Output of a DFT surrogate for materials that may not exist (not calculations).

Within ML-r2SCAN+rVV10 with HSE06 band edges, a Pd₇Se₄(010) contact on Li₃Sb(111) (remark: this method failed a lab check) is found to have an electron Schottky barrier of 1.00 eV.
Within ML-r2SCAN+rVV10 with HSE06 band edges, an Al(111) contact on Ag₃AsS₃(112̄0) (remark: this method failed a lab check) is found to have an electron Schottky barrier of 1.03 eV.
a Cr₅B₃(001) contact on BaMg₂As₂(0001) was studied in ML-r2SCAN+rVV10 with HSE06 band edges (remark: this method failed a lab check), where its electron Schottky barrier equals 0.13 eV.
a Pd(110) contact on BeTe(110) was studied in ML-r2SCAN+rVV10 with HSE06 band edges (remark: this method failed a lab check), where its electron Schottky barrier equals 1.67 eV.
a TaAs(001) contact on Sr₂In₂O₅(100) was studied in ML-r2SCAN+rVV10 with HSE06 band edges (remark: this method failed a lab check), where its electron Schottky barrier equals 0.22 eV.
a HfMo₂(100) contact on Bi₂TeO₆(010) was studied in ML-r2SCAN+rVV10 with HSE06 band edges (remark: this method failed a lab check), where its electron Schottky barrier equals 0.23 eV.
Within ML-r2SCAN+rVV10 with HSE06 band edges, P-6m2 WN(0001) on Pnma SrCO3(100) (remark: this method failed a lab check) is found to have an electron Schottky barrier of 2.44 eV.
Within ML-r2SCAN+rVV10 with HSE06 band edges, a HfN(100) contact on tetragonal PbTiO₃(100), coincidence cell 2 (remark: this method failed a lab check) is found to have an electron Schottky barrier of 0.14 eV.
Pm-3m YZn(100) on P63mc BeO(10-10) was studied in ML-r2SCAN+rVV10 with HSE06 band edges (remark: this method failed a lab check), where its electron Schottky barrier equals 4.25 eV.
Within ML-r2SCAN+rVV10 with HSE06 band edges, a MoSi₂(001) contact on CaO(100) (remark: this method failed a lab check) is found to have an electron Schottky barrier of 2.13 eV.
a ZrNi₃(101̄0) contact on Bi₂Te₃(0001) was studied in ML-r2SCAN+rVV10 with HSE06 band edges (remark: this method failed a lab check), where its electron Schottky barrier equals -0.54 eV.
Within ML-r2SCAN+rVV10 with HSE06 band edges, Pnma PtSi(100) on R-3m RbDyO2(10-14) (remark: this method failed a lab check; 4f levels left out) is found to have an electron Schottky barrier of 1.65 eV.
Within ML-r2SCAN+rVV10 with HSE06 band edges, a TiGe₂(111) contact on Sb₂S₃(100) (remark: this method failed a lab check) is found to have an electron Schottky barrier of 0.50 eV.
Within ML-r2SCAN+rVV10 with HSE06 band edges, Pnma Ru4Si3(001) on Pm-3m BaZrO3(100) (remark: this method failed a lab check) is found to have an electron Schottky barrier of 1.50 eV.
Within ML-r2SCAN+rVV10 with HSE06 band edges, a Ti₃InN(111) contact on SrHBr(001) (remark: this method failed a lab check) is found to have an electron Schottky barrier of 1.32 eV.
a Pt₃Te₄(0001) contact on AgCu₂PS₄(010) was studied in ML-r2SCAN+rVV10 with HSE06 band edges (remark: this method failed a lab check), where its electron Schottky barrier equals 1.55 eV.
P-3m1 NiTe2(0001) on C2/m As2Te3(100) was studied in ML-r2SCAN+rVV10 with HSE06 band edges (remark: this method failed a lab check), where its electron Schottky barrier equals 0.27 eV.
a hexagonal La(0001) contact on Li₂O(111) was studied in ML-r2SCAN+rVV10 with HSE06 band edges (remark: this method failed a lab check), where its electron Schottky barrier equals 2.91 eV.
a VRh₃(110) contact on InF₃(011̄2), coincidence cell 2 was studied in ML-r2SCAN+rVV10 with HSE06 band edges (remark: this method failed a lab check), where its electron Schottky barrier equals 0.68 eV.
a Sn(110) contact on BaSnO₃(100) was studied in ML-r2SCAN+rVV10 with HSE06 band edges (remark: this method failed a lab check), where its electron Schottky barrier equals -0.28 eV.
Pm-3n W(111) on P-4m2 InGaP2(100) [zincblende (110)] was studied in ML-r2SCAN+rVV10 with HSE06 band edges (remark: this method failed a lab check), where its electron Schottky barrier equals 0.81 eV.
Within ML-r2SCAN+rVV10 with HSE06 band edges, a LaSe(100) contact on YNiSb(110) (remark: this method failed a lab check) is found to have an electron Schottky barrier of 0.21 eV.
Im-3m Nb(110) on P63/m Ca5P3O12F(11-20) was studied in ML-r2SCAN+rVV10 with HSE06 band edges (remark: this method failed a lab check), where its electron Schottky barrier equals 2.72 eV.
a Pt₅Se₄(001) contact on Zn₂PN₃(100) was studied in ML-r2SCAN+rVV10 with HSE06 band edges (remark: this method failed a lab check), where its electron Schottky barrier equals 2.90 eV.